# Properties predicted by machine learning for known or invented materials

Calculations on InIr<sub>6</sub>TaB in F-43m with ML-DFT (r2SCAN) yield a heat of formation of -0.4 eV per atom. With ML-DFT (r2SCAN), we obtain for PtCaV<sub>2</sub>O<sub>8</sub> in C2/c an effective mass of electrons of 2.2 m₀. With ML-RPBE, we obtain for the (1 2 1) surface of TlV<sub>4</sub> in I4/m a chlorine adsorption energy calculated with the RPBE functional of -2.1 eV. Calculations on the In<sub>0.3125</sub>Ga<sub>0.6875</sub>As<sub>0.75</sub>Sb<sub>0.25</sub>–In<sub>0.125</sub>Al<sub>0.75</sub>Ga<sub>0.125</sub>As<sub>0.1875</sub>Sb<sub>0.8125</sub> heterointerface on InAs(001) with ML-HSE06 with spin–orbit coupling (remark: this method failed a lab check) yield a conduction band offset of In<sub>0.125</sub>Al<sub>0.75</sub>Ga<sub>0.125</sub>As<sub>0.1875</sub>Sb<sub>0.8125</sub> with respect to In<sub>0.3125</sub>Ga<sub>0.6875</sub>As<sub>0.75</sub>Sb<sub>0.25</sub> of 1.2 eV. Calculations on the Ba(110)/Hf-terminated SrHfO<sub>3</sub>(010) (orthorhombic perovskite type) interface with ML-r²SCAN+rVV10 with HSE06 band edges yield an electron Schottky barrier of 0.7 eV. With an ML model of a dielectric-dependent hybrid with spin–orbit coupling, we obtain for the LaAl<sub>0.5</sub>Y<sub>0.5</sub>O<sub>3</sub>–LaInO<sub>3</sub> heterointerface on La<sub>0.5</sub>Bi<sub>0.5</sub>ScO<sub>3</sub>(001) (remark: this method failed a lab check) a conduction band offset of LaInO<sub>3</sub> with respect to LaAl<sub>0.5</sub>Y<sub>0.5</sub>O<sub>3</sub> of -1.6 eV. With ML-DFT (r2SCAN), we obtain for the (0 0 1) surface of Sn<sub>3</sub>InZr<sub>12</sub> in P4/mmm a surface energy γ of 1.6 J/m^2. Calculations on the (0 1 1) surface of Ag<sub>8</sub>ErY<sub>7</sub>Te<sub>8</sub>S<sub>7</sub>O in P-1 (from the bulk band edges) with ML-hybrid DFT (HSE06) (remark: 4f levels left out) yield a VBM depth below vacuum of 5.5 eV. With ML-r²SCAN+rVV10, we obtain for In<sub>2</sub>CaTeS<sub>3</sub> in P4/nmm a modulus of rigidity of 17 GPa. Calculations on OsBiBa<sub>2</sub>O<sub>6</sub> in R-3 with ML-DFT (r2SCAN) yield an effective mass (holes) of 1.4 m₀. Calculations on BaCrCu<sub>2</sub>O<sub>8</sub> in C2/m with ML-r²SCAN+U and HSE06 yield a high-frequency dielectric constant of 4.9. With ML-DFT (r2SCAN), we obtain for Ca2Sn3Te8 in P63mc (at 300 K) a monoisotopic lattice thermal conductivity of 0.8 W/(m·K). With an ML model of a dielectric-dependent hybrid with spin–orbit coupling, we obtain for the BaSnO<sub>3</sub>–Ba<sub>0.5</sub>Sr<sub>0.5</sub>ZrO<sub>3</sub> heterointerface on BiLuO<sub>3</sub>(001) (remark: this method failed a lab check) a valence band offset of BaSnO<sub>3</sub> with respect to Ba<sub>0.5</sub>Sr<sub>0.5</sub>ZrO<sub>3</sub> of -0.1 eV. Calculations on PdTi<sub>4</sub>N<sub>2</sub> in C2 with ML-DFT (r2SCAN) yield a bulk elastic modulus of 198 GPa. With ML-DFT (r2SCAN), we obtain for Al<sub>6</sub>ZnOs<sub>4</sub>Si in C2 an effective mass of electrons of 1.0 m₀. Calculations on Hf<sub>2</sub>Gd<sub>2</sub>O<sub>7</sub> in P1 with ML-DFT (r2SCAN) yield a predicted energy gap of 4.5 eV.